Surrogate-model predictions

| crystal | functional | remark | W_sep [J m-2] |
|---|---|---|---|
| Ca4P2O(110) grown on germanium(100) | surrogate r2SCAN+rVV10 | - | 1.08 |
| aluminum fluoride (10-11) grown on tellurium trioxide (0001) | surrogate r2SCAN+rVV10 | - | 1.44 |
| MgAg(100) grown on sodium(100) | surrogate r2SCAN+rVV10 | - | 1.13 |
| diniobium carbide (01−12) with a silver(001) overlayer | surrogate r2SCAN+rVV10 | this method has passed no lab check, and failed one on pairs that react | 2.34 |
| FeAl3Si2(001) grown on zinc orthostannate (001) [spinel (100)] | surrogate r2SCAN+rVV10 | this method failed a lab check: work of separation | 2.79 |
| LaCd(111) grown on Na2HgO2(110) | surrogate r2SCAN+rVV10 | this method failed a lab check: work of separation | 2.29 |
| P4/mmm CoPt(101) on I4/mcm Hf2Si(001) | surrogate r2SCAN+rVV10 | - | 4.53 |
| pentatitanium trisilicide (10-11) grown on cobalt monoboride (210) | surrogate r2SCAN+rVV10 | - | 4.11 |
| cesium hexachloroplatinate (111) grown on CaMg2Bi2(0001) | surrogate r2SCAN+rVV10 | - | 0.56 |
| Ag(111) on Li2O(111) (antifluorite structure) | surrogate r2SCAN+rVV10 | this method failed a lab check: a work of adhesion's change between two substrates | 0.59 |
| tetragonal zirconia(100) grown on bismuth silicon oxide (110) | surrogate r2SCAN+rVV10 | - | 1.47 |
| Im-3m Cr(110) on Fddd RuGa2(111) | surrogate r2SCAN+rVV10 | this method failed a lab check: work of separation | 3.09 |
| R-3m Y2C(10-14) on P6/mmm NbAu2(10-11) | surrogate r2SCAN+rVV10 | - | 2.79 |
| LaCuO3(01-12) grown on cubic cesium lead bromide (100) | surrogate r2SCAN+rVV10 | this method failed a lab check: work of separation | 0.81 |
| TiRu(100) grown on ZrMo2(110) | surrogate r2SCAN+rVV10 | - | 5.24 |
| gold(100) grown on tungsten disilicide (101) | surrogate r2SCAN+rVV10 | - | 2.81 |
| Hf3Te2(001) grown on LaRu2(110) | surrogate r2SCAN+rVV10 | - | 1.62 |
| titanium disilicide (001) [Cmcm] grown on barium orthoplumbate (110) | surrogate r2SCAN+rVV10 | this method failed a lab check: work of separation | 2.29 |
| V3B2(201) grown on platinum(100) | surrogate r2SCAN+rVV10 | - | 5.59 |
| niobium gallium carbide (0001) grown on ruthenium ditelluride (100) | surrogate r2SCAN+rVV10 | this method failed a lab check: work of separation | 2.83 |
| Fm-3m Cu(110) on Pm-3m CsPbBr3(110) | surrogate r2SCAN+rVV10 | this method failed a lab check: work of separation | 0.71 |
| dirhodium phosphide (110) grown on iridium(100) | surrogate r2SCAN+rVV10 | - | 4.6 |
| Pnma GdGaO3(100) on Ia-3 Ho2O3(110) | surrogate r2SCAN+rVV10 | - | 1.96 |
| platinum(111) grown on potassium tetrachloroplatinate (001) | surrogate r2SCAN+rVV10 | this method failed a lab check: work of separation | 0.32 |